Estimates from a network trained on simulations for possibly hypothetical materials.

When I4/mmm Sr2ZnN2(001) on P42/mnm CoF2(100) is calculated with ML-r²SCAN+rVV10 (remark: this method failed a lab check), the work of interfacial separation is 0.82 J m⁻². We ran ML-r²SCAN+rVV10 on a F-43m CuBr (110)/P4_2/mnm SnO2 (101) stack, coincidence cell 2 (remark: this method failed a lab check) and found that its work of interfacial separation is 0.72 J m⁻². We ran ML-r²SCAN+rVV10 on Pnnm Zr2Se(100) on C2/c YNbO4(010) (remark: this method failed a lab check) and found that its work of interfacial separation is 1.20 J m⁻². When a Cmcm NaAlF4 (010)/P-3m1 Pd3P2S8 (0001) stack is calculated with ML-r²SCAN+rVV10 (remark: this method failed a lab check), the work of interfacial separation is 0.15 J m⁻². We ran ML-r²SCAN+rVV10 on a R32 Ga7Te10 (01-12)/R-3m CuGaO2 (11-20) stack (remark: this method failed a lab check) and found that its work of interfacial separation is 0.75 J m⁻². When a Pmn2_1 Cu2HgSiSe4 (110)/Fd-3m Ge (100) stack is calculated with ML-r²SCAN+rVV10 (remark: this method failed a lab check), the work of interfacial separation is 0.81 J m⁻². We ran ML-r²SCAN+rVV10 on a P4_2/mnm MoO2 (100)/Pm-3m ZrRh3 (111) stack (remark: this method failed a lab check) and found that its work of interfacial separation is 2.63 J m⁻². When a Pmmn Ag3Sn (100)/P4/mbm Hf3Si2 (110) stack is calculated with ML-r²SCAN+rVV10 (remark: this method failed a lab check), the work of interfacial separation is 3.06 J m⁻².